Estimates for ideal, clean interfaces

ML-r2SCAN+rVV10 run on F-43m SiGe(110) on Pnma Sr2Sn(100) finished: work of separation (WoS) = 1.53 J/m2
ML-r2SCAN+rVV10 run on Re(0001) on Al-ended Ti2AlC(0001) (211 MAX structure) (remark: this method has passed no lab check, and failed one on pairs that react) finished: interfacial cleavage energy = 4.18 J/m2
ML-r2SCAN+rVV10 run on La2O2Se(01-11) [P-3m1] deposited on NaLuS2(10-14) [R-3m] finished: work of separation (WoS) = 1 J/m2
ML-r2SCAN+rVV10 run on HfB12(100) [Fm-3m] deposited on TiW(100) [Fd-3m] [bcc (100)] finished: work of separation (WoS) = 5.84 J/m2
ML-r2SCAN+rVV10 run on V6Si5(010) [Ibam] deposited on SmRh(100) [Pm-3m] finished: work of separation (WoS) = 4.57 J/m2
ML-r2SCAN+rVV10 run on P63/mmc RhTe(10-11) on R-3c NdAlO3(10-14) (remark: this method failed a lab check: work of separation) finished: work of separation (WoS) = 0.85 J/m2
ML-r2SCAN+rVV10 run on I4/mcm W5Si3(110) on F-43m ZnTe(110) (remark: this method failed a lab check: work of separation) finished: work of separation (WoS) = 1.74 J/m2
ML-r2SCAN+rVV10 run on NdTe(100) [Fm-3m] deposited on SrF2(110) [Fm-3m] (remark: this method failed a lab check: work of separation) finished: work of separation (WoS) = 0.41 J/m2
ML-r2SCAN+rVV10 run on Mo2C(010) [Pbcn] deposited on SrPd5(0001) [P6/mmm] finished: work of separation (WoS) = 4.17 J/m2
ML-r2SCAN+rVV10 run on P63/mmc Dy(10-10) on P-6m2 TaN(11-20) finished: work of separation (WoS) = 3.53 J/m2
ML-r2SCAN+rVV10 run on NiAs(10-11) [P63/mmc] deposited on LiPb(10-11) [R-3m] finished: work of separation (WoS) = 1.81 J/m2
ML-r2SCAN+rVV10 run on CoSn2(101) [I4/mcm] deposited on AgCuS(100) [Cmcm] (remark: this method failed a lab check: work of separation) finished: work of separation (WoS) = 1 J/m2
ML-r2SCAN+rVV10 run on ZrPtGe(001) [Pnma] deposited on BaCu2S2(101) [Pnma] (remark: this method failed a lab check: work of separation) finished: work of separation (WoS) = 2.07 J/m2
ML-r2SCAN+rVV10 run on Ag3Sn(100) [Pmmn] deposited on PtS(110) [P42/mmc] (remark: this method failed a lab check: work of separation) finished: work of separation (WoS) = 1.59 J/m2
ML-r2SCAN+rVV10 run on Cmc21 MoP2(010) on Pmc21 AlGaN2(010) [wurtzite (10-10)] (remark: this method failed a lab check: work of separation) finished: work of separation (WoS) = 2.17 J/m2
ML-r2SCAN+rVV10 run on V3Sn(111) [Pm-3n] deposited on V(111) [Im-3m] finished: work of separation (WoS) = 5.64 J/m2
ML-r2SCAN+rVV10 run on Fm-3m HfC(100) on Pmc21 AlGaN2(010) [wurtzite (10-10)] (remark: this method failed a lab check: work of separation) finished: work of separation (WoS) = 1.71 J/m2
ML-r2SCAN+rVV10 run on Sc2C(0001) [P-3m1] deposited on Rb2O(111) [Fm-3m] (remark: this method failed a lab check: work of separation) finished: work of separation (WoS) = 0.5 J/m2
ML-r2SCAN+rVV10 run on Ru(10-11) [P63/mmc] deposited on CdP2(110) [Pna21] (remark: this method failed a lab check: work of separation) finished: work of separation (WoS) = 2.76 J/m2
ML-r2SCAN+rVV10 run on ScPtSb(100) [F-43m] deposited on BeO2H2(001) [P212121] finished: work of separation (WoS) = 0.9 J/m2
ML-r2SCAN+rVV10 run on Bi(0001) on Al2O3(01−12) (corundum structure) (remark: this method failed a lab check: a work of adhesion's change between two substrates) finished: interfacial cleavage energy = 0.36 J/m2
ML-r2SCAN+rVV10 run on Ti5Te4(110) [I4/m] deposited on CaCrO4(101) [I41/amd] (remark: this method failed a lab check: work of separation) finished: work of separation (WoS) = 0.87 J/m2
ML-r2SCAN+rVV10 run on P4/nmm LaCuOS(001) on F-43m BeTe(100) finished: work of separation (WoS) = 1.63 J/m2
ML-r2SCAN+rVV10 run on MoSi2(101) [I4/mmm] deposited on ThOTe(001) [P4/nmm] (remark: this method failed a lab check: work of separation) finished: work of separation (WoS) = 0.76 J/m2
ML-r2SCAN+rVV10 run on LaRh2(111) [Fd-3m] deposited on Co2FeAl(111) [Fm-3m] finished: work of separation (WoS) = 3.19 J/m2
ML-r2SCAN+rVV10 run on ScAl3C3(0001) [P63/mmc] deposited on Ba5Nb4O15(0001) [P-3m1] finished: work of separation (WoS) = 1.82 J/m2
ML-r2SCAN+rVV10 run on Fd-3m YIr2(100) on Fm-3m Ar(110) (remark: this method failed a lab check: work of separation) finished: work of separation (WoS) = 0.24 J/m2
ML-r2SCAN+rVV10 run on FePt(101) [P4/mmm] deposited on Pt2Ge(10-10) [P-62m] finished: work of separation (WoS) = 3.31 J/m2
ML-r2SCAN+rVV10 run on BaTiO3(210) [P4mm] deposited on BaZnF4(010) [Cmc21] finished: work of separation (WoS) = 0.8 J/m2
ML-r2SCAN+rVV10 run on Fm-3m HfN(100) on I41/a HfGeO4(001) (remark: this method failed a lab check: work of separation) finished: work of separation (WoS) = 2.61 J/m2
ML-r2SCAN+rVV10 run on RuAs2(001) [Pnnm] deposited on GaP(110) [F-43m] finished: work of separation (WoS) = 1.73 J/m2
ML-r2SCAN+rVV10 run on P63/mmc TiSe(10-10) on P42/mnm ZnSb2O6(100) (remark: this method failed a lab check: work of separation) finished: work of separation (WoS) = 2.45 J/m2